Estimated by a model fitted to DFT

compound, method, remark, work of separation [J m-2]
P63/mmc Er(10-10) on R-3m RbSmS2(0001), ML-predicted r2SCAN+rVV10, this method failed a lab check: work of separation, 0.2
film of Fd-3m HfW₂(100) on P4₁2₁2 MgAs₄(100), ML-predicted r2SCAN+rVV10, this method failed a lab check: work of separation, 3.7
film of Pm-3m CoAl(100) on Fm-3m ScAs(100), ML-predicted r2SCAN+rVV10, -, 4.5
P63/mmc Ru2B3(10-10) on P63/mmc AgCoO2(10-10), ML-predicted r2SCAN+rVV10, this method failed a lab check: work of separation, 3.2
Pm-3m ScRh3(100) on Pm-3m ZrRh3(100), ML-predicted r2SCAN+rVV10, -, 5.6
film of P6₃/mmc WSe₂(0001) on R-3 In₆WO₁₂(0001), ML-predicted r2SCAN+rVV10, -, 0.4
Fm-3m ThO2(110) on P-3m1 Ba3MgNb2O9(11-20), ML-predicted r2SCAN+rVV10, -, 1.1
I-43d Cu15Si4(100) on P4132 Mo3Al2C(100), ML-predicted r2SCAN+rVV10, -, 3.6